* interface of Ga0.4375In0.5625As with Al0.3125Ga0.6875As0.8125Sb0.1875 on a (001) AlAs0.125P0.875 substrate: ML-HSE06 with spin–orbit coupling (remark: this method failed a lab check) valence band lineup (In0.5625Ga0.4375As measured from Al0.3125Ga0.6875As0.8125Sb0.1875) 0.0 eV
* Cu (Fm-3m), dilute Mg solute: ML-r2SCAN dissolution energy from the elemental solute 0.1 eV
* Mg4Be6O25P6 (P23): ML-HSE06 electronic part of the relative permittivity (εel) 2.3
* interface of indium arsenide with Cd0.3125Mg0.6875Se0.625Te0.375 on a (110) CdS0.75Te0.25 substrate: ML-HSE06 with spin–orbit coupling (remark: this method failed a lab check) valence band lineup (InAs measured from Cd0.3125Mg0.6875Se0.625Te0.375) 0.9 eV